Machine-learning estimates, not calculations

Ag2F (10-10) covered by HfN (100) / surrogate r2SCAN+rVV10 / work of separation: 2.63 J/m²